formula & space group & theory & electron band mass [m_e] \\
\hline
B₅H₉NS₂ & P-1, no. 2 & ML-r2SCAN+rVV10 & 2.8 \\
HI₃O₈ & P2₁/c, no. 14 & ML-r2SCAN+rVV10 & 1.33 \\
NaBaAgGeS₄ & I-4, no. 82 & ML-r2SCAN & 0.37 \\
La₂BiCuS₅ & Pnma, no. 62 & ML-r2SCAN & 1.12 \\
Ba₆Mg₃As₄P₂ & I-4, no. 82 & ML-r2SCAN+rVV10 & 0.60 \\
Sr4Sm4Ga3AlO16 & P1 & ML-r2SCAN & 0.55 \\
Ca₂Cr₃NiO₁₂ & C2/c, no. 15 & ML-r2SCAN+U & 5.7 \\
SrCeCuHgI6Cl2 & P312 & ML-r2SCAN+U+rVV10 & 15.3 \\
Sr₂CrTaO₆ & P1, no. 1 & ML-r2SCAN+U & 0.80 \\
Tl3I2Cl & C2/c & ML-r2SCAN+rVV10 & 0.39 \\
Ba₂Cr₃HfO₁₂ & C2, no. 5 & ML-r2SCAN & 9.9 \\
K2CuFeBr6 & Fm-3m & ML-r2SCAN+U+rVV10 & 0.78 \\